# ML estimates

We ran ML-r²SCAN+rVV10 on monolayer antimonene/HfSiS and found that its ideal work of separation (unrelaxed) is 0.28 J/m².